1. Y2O3(110) (bixbyite structure)–K(110) interface: ML-r2SCAN+rVV10 (remark: this method failed a lab check) separation work 0.48 J/m2
2. O-terminated PtCoO2(01−11) (delafossite structure)–NiAl(110) interface: ML-r2SCAN+rVV10 (remark: this method failed a lab check) separation work 2.58 J/m2
3. GeO2(0001) (quartz structure)–La(111) interface: ML-r2SCAN+rVV10 (remark: this method failed a lab check) separation work 2.95 J/m2
4. TaB(111) (CrB structure)–Pt(001) interface: ML-r2SCAN+rVV10 (remark: this method failed a lab check) separation work 5.23 J/m2
5. Ga2O3(100) (β-gallia structure)–Ni(001) interface: ML-r2SCAN+rVV10 (remark: this method failed a lab check) separation work 1.24 J/m2
6. N-terminated Ti3AlN(001) (antiperovskite structure)–Cu(001) interface: ML-r2SCAN+rVV10 (remark: this method failed a lab check) separation work 2.85 J/m2
7. Pd(001) on Ti-ended Ti2AlN(0001) (211 MAX structure): ML-r2SCAN+rVV10 (remark: this method failed a lab check) separation work 5.92 J/m2
8. WB(110) (α-MoB structure)–TiAl(101) interface: ML-r2SCAN+rVV10 (remark: this method failed a lab check) separation work 3.95 J/m2
9. HfN(110) (rock salt structure)–Pb(111) interface: ML-r2SCAN+rVV10 (remark: this method failed a lab check) separation work 1.91 J/m2
10. TiN(001) on WSi2(110) (molybdenum disilicide structure): ML-r2SCAN+rVV10 (remark: this method failed a lab check) separation work 2.14 J/m2
11. LiAlO2(100) (γ-LiAlO2 structure)–In(101) interface: ML-r2SCAN+rVV10 (remark: this method failed a lab check) separation work 0.36 J/m2
12. C-terminated Ti3AlC(111) (antiperovskite structure)–Bi(0001) interface: ML-r2SCAN+rVV10 (remark: this method failed a lab check) separation work 1.26 J/m2
13. Fe(110) on Ta2B(101) (CuAl2 structure): ML-r2SCAN+rVV10 (remark: this method failed a lab check) separation work 4.61 J/m2
14. CuZn(110) on B-ended ZrB2(0001) (aluminium diboride structure): ML-r2SCAN+rVV10 (remark: this method failed a lab check) separation work 3.77 J/m2
15. Sn-terminated Ti2SnC(0001) (211 MAX structure)–Os(0001) interface: ML-r2SCAN+rVV10 (remark: this method failed a lab check) separation work 3.44 J/m2
16. ZrSi(210) (FeB structure)–TiAl(101) interface: ML-r2SCAN+rVV10 (remark: this method failed a lab check) separation work 2.97 J/m2